Rough figures, taken from calculations and perturbed at random.

Property: average segregation energy per defect; system: a (10-15) GB in Ru (configuration 2) with interstitial S at site 1; approximate LDA (VASP, on a learned potential's structure) value: -2.1 eV.
Turning to a film of SrSi6N8(100) [Imm2] on Ag3PS4(100) [Pmn21], the approximate r2SCAN+rVV10 with HSE06 band edges conduction band lineup (film measured from the substrate) amounts to 1.53 eV.
We report the approximate r2SCAN meta-GGA migration energy in the (0 0 1) plane for Ni_i diffusion in GaN (net charge 0) as about 0.82 eV.
Result for He migration by the interstitial mechanism in SnO (P4/nmm, tetragonal, charge 0), approximate r2SCAN meta-GGA level, activation barrier for 3D migration (upper bound): about 1.7 eV.
Here the activation energy of diffusion for vacancy-assisted diffusion of substitutional Ge on Ta sites in bcc Ta is given by approximate r2SCAN meta-GGA as 3.1 eV.
Evaluating the segregation energy from bulk Si for F_i at the Si/Si0.75Ge0.25(001) heterointerface (at a coverage of 0.83 × 10¹⁴ atoms cm⁻²) (remark: the alloy is an ordered stand-in) with approximate r2SCAN meta-GGA gives 0.0 eV.
For the Em (3D) of vacancy-assisted diffusion of substitutional vanadium on Ni sites in fluorite-type NiSi2 (remark: The search reached its limit of time before it had tried every likely hop, so a lower path is likelier than usual; The final single points moved r2SCAN's barrier by +0.37 eV, so it depends on the k-points, or on which electronic state a run finds; In r2SCAN the search met a form with two or more host atoms on other elements' sites, 2.4 eV under the path's top), approximate r2SCAN meta-GGA yields about 2.7 eV.
Property: (-1/-3) CTL below the CBM; system: Al on Hf's site next to Ca on Hf's site in monoclinic HfO2 (P21/c) (remark: the host may rearrange around Al_Hf–Ca_Hf(-1)); approximate HSE06 hybrid DFT value: about 4.2 eV.
Estimated segregation energy from bulk Si for Zn_Ge or Zn_Si at the Si0.75Ge0.25/Si(110) interface (at a coverage of 0.6 × 10¹⁴ atoms cm⁻²) (remark: the alloy is an ordered stand-in) (approximate r2SCAN meta-GGA): -0.3 eV.
Entry for vacancy-assisted diffusion of substitutional Re on Ti sites in C54 TiSi2 (remark: In r2SCAN the search met a form with two or more host atoms on other elements' sites, 1.6 eV under the path's top): approximate r2SCAN meta-GGA Em (3D) = about 4.7 eV.
The approximate r2SCAN meta-GGA result for the ΔE_seg (In0.25Ga0.75N bulk → interface) of F as an interstitial at the interface of In0.25Ga0.75N on GaN(0001) (2.85×10¹⁴ per cm²) is 0.04 eV.
Approximate HSE06 hybrid DFT puts the binding energy of the complex (Ca_Zr′′ + N_O′ -> (Ca_Zr-N_O)′′′, positive = bound) for Ca on Zr's site next to N on O's site in monoclinic ZrO2 (P21/c) at about -1.10 eV.
Approximate r2SCAN meta-GGA Em along [0 0 1] for Co_i diffusion in orthorhombic Si2N2O (singly positive, unpaired electrons: 2): about 0.40 eV.
Result for substitutional Mg on the Hf site neighboring a vacant O site in monoclinic ordered Hf0.5Zr0.5O2 (Pc, #7, chemically ordered alloy), approximate HSE06 hybrid DFT level, (-2/-4) CTL below the CBM: about -0.08 eV.
We report the approximate dielectric-dependent hybrid with spin–orbit coupling conduction band lineup (second layer measured from the first layer) for the AgTaO3–BiAl0.25Sc0.75O3 heterointerface, (001) orientation, at the in-plane lattice constant of AgTaO3 (remark: this method failed a lab check: barrier for electrons) as about 0.4 eV.
The entry for Au_i diffusion in wurtzite BeO (singly positive) records the approximate r2SCAN meta-GGA migration energy in the (0 0 1) plane as about 0.26 eV.
